Formula	Symmetry	Theory	Result
tetragonal ordered Cs<sub>0.5</sub>K<sub>0.5</sub>Cu<sub>2</sub>AsO<sub>4</sub>	I-42d	ML-r²SCAN	effective mass of holes 7 m₀
triclinic Sn<sub>2</sub>HgGeN<sub>4</sub>	P-1	ML-r2SCAN, without spin-orbit coupling, averaged at 300 K, over all directions	average hole effective mass 0.8 m₀